Predictions of a model fitted to DFT.

formula  space group  theory  mean electron effective mass [electron masses]
RbPS2  Pnma  ML-r2SCAN  1.2
Cs5Fe2Hg3Bi2As3S15  P-1  ML-r2SCAN  2.7
Hg₃TiO₃  P-1  ML-r2SCAN+U  0.4
MgTi(PO₄)₂  Pmc2₁  ML-r2SCAN+U  7
K₈Na₂Bi₈Pd₃Au₂  C2  ML-r2SCAN+rVV10  0.5
C4H6PtS6  P21/c  ML-r2SCAN  2.2
Mg10Ti2Nb3V9Cl2O34  P21  ML-r2SCAN+U  15
fluorite uranium(IV) oxide  -  ML-r2SCAN  5
Rb₂Ni₂TeSe₂S₄  Pmma  ML-r2SCAN+U  1.1
Ca₃TlVNiCl₁₁  P6₃  ML-r2SCAN+U+rVV10  22
Rb₈Ti₄S₃O₉  P3  ML-r2SCAN  4
Li2MgH4  I4/mmm  ML-r2SCAN  0.5